Estimates from a network trained on simulations for materials that may not exist (not calculations)

La2LuBi3 [P-3m1], (10-12) surface
functional: ML-r²SCAN+rVV10
workfunction: 3.85 eV

MnPdPt(103) slab [Pmm2]
functional: ML-DFT (r2SCAN)
workfunction: 4.71 eV

In$_{3}$RhS(010) slab [Cmcm]
functional: ML-DFT (r2SCAN)
workfunction: 4.20 eV

W$_{4}$Re(211) slab [I4/mmm]
functional: ML-DFT (r2SCAN)
workfunction: 4.43 eV

InSn$_{3}$(116) slab [I$\bar{4}$2d]
functional: ML-r²SCAN+rVV10
workfunction: 4.25 eV

Ca$_{2}$IrH$_{6}$(111) slab [Fm$\bar{3}$m]
functional: ML-DFT (r2SCAN)
workfunction: 1.94 eV

Ni$_{12}$OsTa$_{7}$Te$_{12}$(11$\bar{2}$) slab [P2/m]
functional: ML-DFT (r2SCAN)
workfunction: 4.45 eV

Mn$_{2}$IrAl$_{2}$B$_{2}$(001) slab [Cmmm]
functional: ML-DFT (r2SCAN)
workfunction: 4.12 eV

Hf$_{3}$ZrB$_{2}$(2$\bar{1}$$\bar{1}$2) slab [P$\bar{3}$1m]
functional: ML-DFT (r2SCAN)
workfunction: 3.68 eV

MoAg$_{8}$(411) slab [I4/mmm]
functional: ML-DFT (r2SCAN)
workfunction: 4.29 eV

In$_{3}$GaSiNi$_{24}$Ge$_{3}$(10$\bar{1}$0) slab [P$\bar{3}$1c]
functional: ML-DFT (r2SCAN)
workfunction: 4.56 eV

HoLuAl(100) slab [Pnma]
functional: ML-r²SCAN+rVV10
workfunction: 3.00 eV